Estimates, from a fitted model

For each compound: ML-estimated energy gap [electron volts]; ML-estimated formation enthalpy [eV/atom]; ML-estimated atomic volume [Å³]; ML-estimated fusion temperature [kelvins]; ML-estimated Debye temperature [K]
Ru₀.₉₇W₀.₀₃S₁.₉₆, 1.40 -0.70 14.67 1900 533
Ni₃Cs₂S₄, 1.39 -0.86 24.4 1300 181
BaCo₁.₇₄V₀.₀₅Se₃, 0.37 -0.99 23.8 1300 203
Ba0.75SnPb0.25S2, 1.75 -1.22 27.8 1200 201
Cs2Pt0.21Pd0.79I6, 1.08 -0.91 40.6 690 102
Pr₂S₃O₁₂, 7.03 -2.41 13.61 1100 363
In0.95Bi0.05VO4, 3.15 -2.19 13.44 1500 400
Cd₃Se₀.₇₅Cr₂.₂₅O₁₀, 2.37 -1.62 14.02 1300 324
Bi₀.₄₆Al₁.₅₄Se₂.₇₉S₀.₂₁, 1.85 -0.87 25.5 1200 212
Y₃IO₄, 4.96 -3.61 17.61 2300 338
YRbK₂I₆, 3.70 -1.67 45.6 870 113
TmSb₃Rh₀.₀₆Te₅.₉₄, 0.34 -0.45 31.6 1000 176
AlNdBa₂Te₅, 1.45 -1.55 35.4 1400 173
Au₂MgS₂, 1.99 -0.60 19.92 1200 181
CuGa₀.₄₉In₀.₅₁Se₂, 1.28 -0.55 23.1 1200 241
Cd₀.₇₅Ba₀.₂₅S, 2.59 -1.16 25.4 1500 223